Predictions of a model fitted to DFT for materials that may not exist (not simulated directly).

[ML-r2SCAN+rVV10] Li(110) on a corundum-structured Al₂O₃(01−12) substrate (remark: this method failed a lab check): work of separation = 1.43 J/m²
[ML-r2SCAN+rVV10] Rb2HgNpS4 (P2/m): estimated band gap = 0.84 eV
[ML-DFT-r2SCAN] Ba₂GeRh (R3m): plasma frequency = 2.95 eV
[ML-HSE06 + spin-orbit coupling] In₀.₁₂₅Al₀.₃₇₅Ga₀.₅As₀.₅₆₂₅P₀.₄₃₇₅/Si₀.₄₆₈₇₅Ge₀.₄₀₆₂₅Sn₀.₁₂₅ interface, pseudomorphic on GaAs₀.₉₃₇₅P₀.₀₆₂₅(110) (remark: this method failed a lab check): electron barrier from the first layer into the second = -0.45 eV
[ML-DFT-r2SCAN] Ag₆Au₄MgMn₃Pd₂ (I4/mmm): bulk modulus = 118 GPa
[ML-DFT-r2SCAN] Sc2Pd (I4/mcm), (001) surface: work function = 3.62 eV
[ML-DFT-HSE06] O₄Pb₂Pt (Pbam): estimated band gap = 1.44 eV
[ML-DFT-r2SCAN] amorphous Te33Si67 (remark: a learned potential made the glass): static dielectric constant = 12.8